Estimates for ideal, clean interfaces

| compound | method | remark | work of separation [J/m²] |
|---|---|---|---|
| Al(001) on a Mg-terminated aluminium diboride-type MgB2(0001) substrate | surrogate r²SCAN+rVV10 | this method has passed no lab check, and failed one on pairs that react | 2 |
| hexagonal Zr5Si3(10-10)/cubic PtAl(110) stack | surrogate r²SCAN+rVV10 | - | 3.7 |
| hexagonal Hf2S(10-12)/tetragonal BaS3(100) stack | surrogate r²SCAN+rVV10 | this method failed a lab check: work of separation | 3.9 |
| cubic Pt(100)/rhombohedral AgScO2(01-12) stack | surrogate r²SCAN+rVV10 | this method failed a lab check: work of separation | 1.8 |
| P4/mmm FePt(001) on Pnma MgB4(001) | surrogate r²SCAN+rVV10 | this method failed a lab check: work of separation | 4.7 |
| tetragonal FePt(100)/cubic BaMoO3(100) stack | surrogate r²SCAN+rVV10 | - | 3.3 |
| tetragonal TaMoN(001)/orthorhombic Sc2Se3(001) stack | surrogate r²SCAN+rVV10 | this method failed a lab check: work of separation | 0.9 |
| cubic Ca(111)/tetragonal ScVO4(100) stack | surrogate r²SCAN+rVV10 | this method failed a lab check: work of separation | 2.1 |
| hexagonal MoP(10-11)/hexagonal Hf(0001) stack | surrogate r²SCAN+rVV10 | - | 4.7 |
| Ti(0001) on a BN(110) (zinc blende type) substrate | surrogate r²SCAN+rVV10 | this method failed its lab check | 3.7 |
| hexagonal FeSn(10-10)/TiO2(100) (P42/mnm) stack | surrogate r²SCAN+rVV10 | this method failed a lab check: work of separation | 0.9 |
| cubic Rh2P(111)/hexagonal YSi2(11-20) stack | surrogate r²SCAN+rVV10 | - | 3 |